Calculated results with some random noise added

[approximate HSE06] baddeleyite-type HfO2, nearest-neighbour pair of Ca on the Hf sublattice and the W-on-Hf substitution (remark: the host may rearrange around Ca_Hf(0)): binding energy with pair and constituents neutral = 5.09 eV